Estimated by a model fitted to DFT

estimated HSE06 predicts that substitutional Nb on the Al site adjacent to Cu at an interstitial site in α-Al2O3 (remark: shallow levels aren't counted) has a +4/+3 thermodynamic level (from VBM) of 1.93 eV. ML-HSE06 gives the first-neighbour pair formed by a vacancy on the Zr sublattice and the Ga_O substitutional defect in monoclinic ZrO2 (remark: shallow levels aren't counted) a +3/+1 thermodynamic level (from VBM) of 2.11 eV. ML-HSE06 predicts that the first-neighbour pair formed by one I atom in place of a host Si atom and the Sc-on-Si substitution in 4H-SiC (remark: shallow levels aren't counted) has a ε(0/-1) − E_V of 2.73 eV. ML-estimated HSE06 predicts that a Nb atom occupying a Hf site beside Mg replacing a Si atom in zircon-type HfSiO4 (remark: shallow levels aren't counted) has a position of the 0/-1 level above the VBM of 1.18 eV. ML-HSE06 predicts that an extra Cl atom between lattice sites next to a single Ge atom replacing Si in silicon (remark: shallow levels aren't counted) has a (+1/0) level measured from the valence band maximum of 1.07 eV. ML-estimated HSE06 gives a single Na interstitial in the first coordination shell of Mg on the W sublattice in 2H-WSe2 in P63/mmc (remark: shallow levels aren't counted) a -1/-2 ionization level above the VBM of 0.77 eV. ML-estimated HSE06 predicts that the Lu_Hf-Lu_Hf pair in ferroelectric orthorhombic HfO2 (remark: shallow levels aren't counted) has a (+2/+1) level measured from the valence band maximum of 0.38 eV. surrogate HSE06 gives the K_B-Fe_i pair in hexagonal BN (remark: shallow levels aren't counted) a transition level above valence band (+2/+1) of 0.19 eV. ML-estimated HSE06 gives Hf on the Ga site paired with an In vacancy in InGaZnO4 in P2/m (an ordered alloy) (remark: shallow levels aren't counted) a ε(+1/-1) − E_V of 1.01 eV. estimated HSE06 predicts that F substituting for O and substitutional Fe on the Hf site side by side in HfZrO4 in Pc (an ordered alloy) (remark: shallow levels aren't counted) has a transition level above valence band (+1/0) of 0.86 eV. estimated HSE06 predicts that the first-neighbour pair formed by the Li_i defect and a single Si atom replacing Ce in fluorite CeO2 (remark: shallow levels aren't counted) has a +2/+1 ionization level above the VBM of 0.73 eV. estimated HSE06 gives the first-neighbour pair formed by Lu substituting for Mo and the Al-on-Mo substitution in 2H-MoS2 (remark: shallow levels aren't counted) a E(-1/-2) − E_VBM of 0.39 eV. ML-estimated HSE06 predicts that Sr on the Ga sublattice paired with the Ga_As substitutional defect at nearest-neighbour distance in zinc-blende GaAs in F-43m (remark: shallow levels aren't counted) has a ε(-1/-2) − E_V of 1.07 eV. ML-HSE06 predicts that a vacancy of Te next to interstitial Mn in zinc-blende ZnTe (remark: shallow levels aren't counted) has a (+1/0) level measured from the valence band maximum of 1.61 eV. ML-HSE06 gives the Ti_La-N_i pair in hexagonal La2O3 in P-3m1 (remark: shallow levels aren't counted) a +4/+3 level, VBM-referenced of 1.46 eV. surrogate HSE06 predicts that interstitial F beside substitutional Sn on the Ge sublattice in germanium (remark: shallow levels aren't counted) has a location of ε(+1/-1) above the valence band edge of 0.12 eV. ML-predicted HSE06 gives an interstitial Na atom as a nearest neighbour of the P-on-O substitution in tetragonal SrTiO3 (remark: shallow levels aren't counted) a E(+2/0) − E_VBM of 2.07 eV. ML-predicted HSE06 predicts that Se on P's site next to interstitial Fe in zinc-blende GaP (remark: shallow levels aren't counted) has a position of the +2/+1 level above the VBM of 0.64 eV. ML-predicted HSE06 gives the H_i-Mn_i complex in rutile TiO2 (remark: shallow levels aren't counted) a ε(+5/+4) − E_V of 1.06 eV. estimated HSE06 predicts that a complex of Ca substituting for Zn and Mn substituting for Zn in wurtzite ZnO (remark: shallow levels aren't counted) has a +1/0 level relative to the VBM of 1.05 eV. ML-estimated HSE06 gives Mg on the Ga sublattice and substitutional W on the Ga site side by side in β-Ga2O3 in C2/m (remark: shallow levels aren't counted) a ε(+1/0) above the valence band maximum of 2.81 eV. ML-estimated HSE06 gives the Li_i defect in the first coordination shell of Cu at an interstitial site in α-quartz SiO2 (remark: shallow levels aren't counted) a transition level for +2/0 relative to the VBM of 4.38 eV. surrogate HSE06 gives a single Hf atom replacing Sn directly beside S occupying one O site in rutile SnO2 (remark: shallow levels aren't counted) an energy of the +4/+2 transition above the valence band top of 0.94 eV. ML-HSE06 predicts that one Si atom in place of a host O atom immediately neighbouring the Te-on-O substitution in cubic Y2O3 in Ia-3 (remark: shallow levels aren't counted) has a +4/+2 thermodynamic level (from VBM) of 2.56 eV.